{"compound": "Y8ON7", "space_group": "Fm-3m, cubic", "method": "ML-DFT (r2SCAN)", "mean linear CTE at room temperature [×10⁻⁶ K⁻¹]": 8}
{"compound": "P63/mmc Ti3Al(0001) on Ima2 Ba2In2O5(100)", "method": "ML-r2SCAN+rVV10 with HSE06 band edges", "remark": "this method failed a lab check", "Schottky barrier height for electrons [eV]": 0.0}
{"compound": "Cd(0001)/ML BiOBr contact", "method": "ML-r2SCAN+rVV10 with HSE06 band edges", "remark": "this method failed a lab check", "Schottky barrier height for electrons [eV]": -0.4}
{"compound": "TiNbZn3Co2Pd", "space_group": "P4/nmm, tetragonal", "system": "(001)-oriented surface", "method": "ML-DFT (r2SCAN)", "surface energy [J m⁻²]": 1.5}
{"compound": "Ra3Sr3Ti2S10", "space_group": "P21/c", "system": "S vacancy", "method": "ML-r2SCAN+rVV10 with HSE06 band edges", "remark": "further charges may be stable", "ε(+1/0) − Ev [eV]": 2.6}
{"compound": "amorphous Sr/Ga-doped In2O3 (13 cation % Sr and 6 cation % Ga)", "method": "ML-r2SCAN+rVV10", "remark": "a learned potential made the glass", "energy of formation ΔEf [eV/atom]": -1.9}
{"compound": "CaZn2", "space_group": "Imma", "system": "(121) surface", "method": "ML-DFT (r2SCAN)", "surface energy [J m⁻²]": 0.9}
{"compound": "Sc2MnZnC", "space_group": "P4/mmm", "system": "(112) surface", "method": "ML-DFT (r2SCAN)", "WF [eV]": 3.4}
{"compound": "amorphous Ca71In29", "method": "ML-DFT (r2SCAN)", "remark": "a learned potential made the glass; the modulus is about 15% above a fully relaxed glass's", "elastic modulus [GPa]": 24}
{"compound": "CuSbTe", "space_group": "Pnma", "system": "(301) surface", "method": "ML-DFT (r2SCAN)", "WF [eV]": 4.7}
{"compound": "In3AlCl6", "space_group": "Cmc21, orthorhombic", "system": "(110)-oriented surface", "method": "ML-r2SCAN+rVV10", "surface energy [J m⁻²]": 0.1}
{"compound": "Nb2Al3PO12", "space_group": "R3m, rhombohedral", "system": "oxygen interstitial, in the growth regime where the defect forms most readily", "method": "ML-r2SCAN with HSE06 band edges", "remark": "further charges may be stable", "energy of defect formation with the Fermi level at the gap centre [eV]": 2.9}
{"compound": "Sc2NiPtSb2", "space_group": "Pm, monoclinic", "method": "ML-hybrid DFT (HSE06)", "estimated energy band gap [eV]": 0.4}
{"compound": "CsLiWO4", "space_group": "Cc", "system": "(010) surface", "method": "ML-DFT (r2SCAN)", "IP [eV]": 6.7}
{"compound": "amorphous La88Mg12 oxynitride with 39% N", "method": "ML-r2SCAN+rVV10", "remark": "a learned potential made the glass", "elastic modulus [GPa]": 69}
{"compound": "Cs3LiGe2Si2", "space_group": "Pnma", "system": "(001) surface", "method": "ML-DFT (r2SCAN)", "IP [eV]": 2.1}
{"compound": "Ta2Co/GaAs(001)", "method": "ML-r2SCAN with HSE06 band edges", "remark": "this method failed a lab check", "Schottky barrier height for electrons [eV]": 0.7}
{"compound": "Rh3Pt3Ga2Bi4", "space_group": "C2/m, monoclinic", "system": "neutral vacancy on the platinum sublattice, Pt-rich chemical potentials", "method": "ML-r2SCAN+rVV10", "E_f [eV]": 0.8}
{"compound": "Pm-3m Na3OCl(110) on P42/mnm GeO2(100)", "method": "ML-r2SCAN+rVV10", "remark": "this method failed a lab check", "work of separation [J m⁻²]": 0.5}
{"compound": "CsBiMoSe5", "space_group": "Pmna, orthorhombic", "system": "(010)-oriented surface", "method": "ML-DFT (r2SCAN)", "IP [eV]": 4.9}
{"compound": "V4CrOs", "space_group": "Cmmm, orthorhombic", "method": "ML-DFT (r2SCAN)", "electron-phonon resistivity at 300 K [μΩ-cm]": 7}
{"compound": "Mo3Co4BGe4", "space_group": "I-42m, tetragonal", "method": "ML-r2SCAN+rVV10", "G [GPa]": 105}
{"compound": "Y3Fe2Si3", "space_group": "Cmcm, orthorhombic", "method": "ML-DFT (r2SCAN)", "electron-phonon resistivity at 300 K [μΩ-cm]": 83}
{"compound": "C24H20O4PRe", "space_group": "I-4, tetragonal", "method": "ML-r2SCAN+rVV10", "hole eff. mass [m₀]": 22}
{"compound": "lithium aluminum telluride (LiAlTe2)", "space_group": "P-3m1, trigonal", "system": "(0001)-oriented surface", "method": "ML-r2SCAN+rVV10", "IP [eV]": 3.9}
{"compound": "a-Al-Ta-O (cation ratio Al:Ta = 52:48)", "method": "ML-r2SCAN with HSE06's shift", "remark": "a learned potential made the glass; this method failed a lab check", "estimated optical band gap Eg from the Tauc plot [eV]": 4.9}
{"compound": "AlGaAs (81.25% Al)/AlGaAs (87.5% Al) heterojunction, coherently strained to (001)-oriented AlAs0.6875P0.3125", "method": "ML-HSE06+SOC", "remark": "this method failed a lab check", "VBO (first layer − the second layer) [eV]": 0.0}
{"compound": "ThNF", "space_group": "P4/nmm", "method": "ML-hybrid DFT (HSE06)", "optical dielectric constant": 4.8}
{"compound": "film of AlB2(0001) [P6/mmm] on YCuS2(001) [Pnma]", "method": "ML-r2SCAN+rVV10", "remark": "this method failed a lab check", "work of separation [J m⁻²]": 0.8}
{"compound": "KSrCa3AlSb4", "space_group": "P21, monoclinic", "system": "(10-2)-oriented surface", "method": "ML-r2SCAN+rVV10", "IP [eV]": 3.3}
{"compound": "Sr2YAgSe4", "space_group": "P2/m, monoclinic", "method": "ML-r2SCAN+rVV10", "hole eff. mass [m₀]": 0.7}
{"compound": "face-centered cubic platinum", "system": "dilute B solute", "method": "ML-DFT (r2SCAN)", "solution energy relative to the elemental solute [eV]": -0.1}